monolayer WSSe (S side down) on RhTe2 by ML-r2SCAN+rVV10 => unrelaxed work of adhesion 0.3 J m⁻²
Rb2LiRhCl6 (Fm-3m) by ML-r2SCAN+rVV10 => hole effective mass mp* 3.1 m₀
cubic Sc2AgGa (Fm-3m), neutral Ga vacancy, Ga-rich by ML-r²SCAN => ΔEf 2.7 eV
monoclinic Li3Pb2PaSe6 (C2/m) by ML-HSE06 => predicted band-gap energy 2.1 eV
Cd2SnTeS2 (P-1) by ML-r2SCAN+rVV10 => me* 0.4 m₀
HfBaOx glass (Hf:Ba = 86:14) by ML-r2SCAN with HSE06's shift (remark: a learned potential made the glass; this method failed a lab check) => predicted optical gap E_opt from Tauc extrapolation 5.5 eV
Si0.15625Ge0.84375/Cd0.5Mg0.5S on Ge(110) by ML-HSE06 with spin–orbit coupling (remark: this method failed a lab check) => CBO (second layer relative to the first layer) -0.1 eV
MnMoO4 (P2/c) by ML-r2SCAN+U => predicted band-gap energy 1.7 eV
Zn0.25Cd0.75S0.5Te0.5/InAlAs (In fraction 0.6875) interface on InAs(110) by ML-HSE06 with spin–orbit coupling (remark: this method failed a lab check) => CBO (second layer relative to the first layer) -0.3 eV
HfLuTiOx glass (Hf:Lu:Ti = 78:17:5) by ML-r2SCAN+rVV10 (remark: a learned potential made the glass) => density 9.2 g cm⁻³
BaSrNb4SiGeF16 (P2/m) by ML-HSE06 => predicted band-gap energy 2.1 eV
Na16Mg21Cd3S32 (P6322) by ML-r²SCAN => B0 52 GPa
ZrRu–ZnO (0001) interface by ML-r²SCAN => specific interface energy γi -1.6 J m⁻²
monoclinic LiAlTeO5 (P21/c) by ML-r²SCAN => high-frequency dielectric constant ε∞ (r2SCAN) 3.2
monoclinic Mg4NiO5(201) surface (C2/m), from the bulk band edges by ML-HSE06 => ionization potential 5.8 eV
Mo8P5–AlN (000-1) interface by ML-r2SCAN with HSE06 band edges (remark: this method failed a lab check) => electron Schottky barrier 2.4 eV
orthorhombic BaCuO2 (Fdd2) by ML-r²SCAN => me* 5 m₀
trigonal Hf9Mg3Co8Ge28 (P3m1) by ML-r²SCAN => formation energy -0.3 eV per atom
KTl2SbCl6 (R3), O on Cl's site by ML-r2SCAN+rVV10 with HSE06 band edges (remark: further charges may be stable) => trap level Et − Ev (+/0) 1.0 eV
rhombohedral TmLu2Fe9 (R-3m) by ML-r²SCAN => plasma frequency ωp 3.2 eV
monolayer BiOCl on Ni(100) by ML-r2SCAN+rVV10 with HSE06 band edges (remark: this method failed a lab check) => electron Schottky barrier -0.3 eV
tetragonal Sc2CoSn2 (I41/amd) by ML-r²SCAN => plasma frequency ωp 1.9 eV
monoclinic In7Si2(10-2) surface (P21/c) by ML-r2SCAN+D4 => surface energy per unit area 0.5 J m⁻²
orthorhombic HgZn3S4 (Pmn21), substitutional Br impurity at the S site by an ML model of the study of a defect (r2SCAN, against HSE06's band edges) (remark: further charges may be stable) => ΔHf of the defect at EF = E_VBM + Eg/2 in its most favorable growth limit 0.5 eV